Surrogate-model predictions for real and hypothetical materials (not simulated directly)

| formula | symmetry | method | highest longitudinal phonon frequency at gamma [cm-1] |
|---|---|---|---|
| monoclinic BaGe(PO$_4$)$_2$ | C2/m | ML-r2SCAN meta-GGA | 1233 |